Learned estimates of DFT results (not calculations)

When La3AlSe2 [No. 71] is calculated with ML-r2SCAN+rVV10, the worst-axis resistivity scaling figure of merit ρ_0 × λ is 55 ×10⁻¹⁶ Ω m². When SrAgInBi2 [I-4m2] is calculated with ML-r2SCAN+rVV10, the worst-axis resistivity scaling figure of merit ρ_0 × λ is 139 ×10⁻¹⁶ Ω m². We ran ML-DFT-r2SCAN on BaAc2MnN4 [No. 63] and found that its worst-axis resistivity scaling figure of merit ρ_0 × λ is 438 ×10⁻¹⁶ Ω m². We ran ML-DFT-r2SCAN on TiCu2 [No. 139] and found that its worst-axis resistivity scaling figure of merit ρ_0 × λ is 48 ×10⁻¹⁶ Ω m².